Estimated by a model fitted to DFT

ML-r2SCAN+rVV10 gives V(110) deposited on TaSe₃(001) a work of separation of 3 J/m².